{"compound": "a-Sm0.9Si0.1O1.55/GaN gate stack", "method": "ML-r2SCAN with hybrid band edges", "remark": "a learned potential made the glass; this method failed a lab check; 4f levels left out", "electron tunneling barrier [eV]": 1.58}
{"compound": "a-Ta2O5/Ga2AsP gate stack", "method": "ML-r2SCAN with hybrid band edges", "remark": "a learned potential made the glass; this method failed a lab check", "electron tunneling barrier [eV]": 0.72}
{"compound": "amorphous SiSnO4 on monolayer WSe2", "method": "ML-r2SCAN with hybrid band edges", "remark": "a learned potential made the glass; this method failed a lab check", "electron tunneling barrier [eV]": -0.72}
{"compound": "a-Si0.8In0.2O1.9/Ge gate stack", "method": "ML-r2SCAN with hybrid band edges", "remark": "a learned potential made the glass; this method failed a lab check", "electron tunneling barrier [eV]": 2.50}
{"compound": "a-Sn0.6Al0.4O1.1N0.47/Ge gate stack", "method": "ML-r2SCAN with hybrid band edges", "remark": "a learned potential made the glass; this method failed a lab check", "electron tunneling barrier [eV]": 0.19}
{"compound": "amorphous Si0.7Mg0.3O1.7 on Si", "method": "ML-r2SCAN with hybrid band edges", "remark": "a learned potential made the glass; this method failed a lab check", "electron tunneling barrier [eV]": 2.50}
{"compound": "a-Ge0.7Ga0.3O1.5/InGaAs2 gate stack", "method": "ML-r2SCAN with hybrid band edges", "remark": "a learned potential made the glass; this method failed a lab check", "electron tunneling barrier [eV]": 1.22}
{"compound": "amorphous Tm0.5Si0.5O0.39N0.91 on 4H-SiC", "method": "ML-r2SCAN with hybrid band edges", "remark": "a learned potential made the glass; this method failed a lab check; 4f levels left out", "electron tunneling barrier [eV]": 0.70}
{"compound": "a-Lu0.7Al0.3O0.91N0.39/Si gate stack", "method": "ML-r2SCAN with hybrid band edges, after melting in r2SCAN", "remark": "this method failed a lab check", "electron tunneling barrier [eV]": 1.36}
{"compound": "a-Hf0.9As0.1O2.05/4H-SiC gate stack", "method": "ML-r2SCAN with hybrid band edges", "remark": "a learned potential made the glass; this method failed a lab check", "electron tunneling barrier [eV]": 0.89}
{"compound": "amorphous In0.7Nb0.3O1.8 on monolayer MoS2", "method": "ML-r2SCAN with hybrid band edges", "remark": "a learned potential made the glass; this method failed a lab check", "electron tunneling barrier [eV]": -0.01}
{"compound": "amorphous Tb0.8Ta0.2O1.7 on GaN", "method": "ML-r2SCAN with hybrid band edges", "remark": "a learned potential made the glass; this method failed a lab check; 4f levels left out", "electron tunneling barrier [eV]": 1.57}
{"compound": "a-Al0.8P0.2O1.7/SiGe3 gate stack", "method": "ML-r2SCAN with hybrid band edges", "remark": "a learned potential made the glass; this method failed a lab check", "electron tunneling barrier [eV]": 3.04}
{"compound": "a-La0.8Sc0.2O1.5/monolayer WSe2 gate stack", "method": "ML-r2SCAN with hybrid band edges", "remark": "a learned potential made the glass; this method failed a lab check", "electron tunneling barrier [eV]": 3.08}
{"compound": "amorphous Ba0.7Zn0.3O1 on 4H-SiC", "method": "ML-r2SCAN with hybrid band edges", "remark": "a learned potential made the glass; this method failed a lab check", "electron tunneling barrier [eV]": -0.46}
{"compound": "amorphous Al0.8Hf0.2O1.6 on InGaAs2", "method": "ML-r2SCAN with hybrid band edges", "remark": "a learned potential made the glass; this method failed a lab check", "electron tunneling barrier [eV]": 3.15}
{"compound": "a-Lu0.7B0.3O2.2/GaN gate stack", "method": "ML-r2SCAN with hybrid band edges", "remark": "a learned potential made the glass; this method failed a lab check", "electron tunneling barrier [eV]": 2.47}
{"compound": "a-Zr0.7Nb0.3O2.15/Si gate stack", "method": "ML-r2SCAN with hybrid band edges", "remark": "a learned potential made the glass; this method failed a lab check", "electron tunneling barrier [eV]": 0.57}
{"compound": "a-Ta0.9Er0.1O2.4/GaN gate stack", "method": "ML-r2SCAN with hybrid band edges", "remark": "a learned potential made the glass; this method failed a lab check; 4f levels left out", "electron tunneling barrier [eV]": 1.34}
{"compound": "a-Zn0.6Gd0.4O0.87N0.22/Ge gate stack", "method": "ML-r2SCAN with hybrid band edges", "remark": "a learned potential made the glass; this method failed a lab check", "electron tunneling barrier [eV]": 0.99}
{"compound": "amorphous La0.8Si0.2O0.97N0.42 on Ge", "method": "ML-r2SCAN with hybrid band edges, after melting in r2SCAN", "remark": "this method failed a lab check", "electron tunneling barrier [eV]": 2.05}
{"compound": "a-Tb0.6Ti0.4O1.03N0.44/Si gate stack", "method": "ML-r2SCAN with hybrid band edges", "remark": "a learned potential made the glass; this method failed a lab check; 4f levels left out", "electron tunneling barrier [eV]": 0.85}
{"compound": "amorphous Ge0.6Ba0.4O1.6 on GaAs", "method": "ML-r2SCAN with hybrid band edges", "remark": "a learned potential made the glass; this method failed a lab check", "electron tunneling barrier [eV]": 1.22}
{"compound": "a-Si0.5Y0.5Se1.5N0.17/4H-SiC gate stack", "method": "ML-r2SCAN with hybrid band edges", "remark": "a learned potential made the glass; this method failed a lab check", "electron tunneling barrier [eV]": 0.74}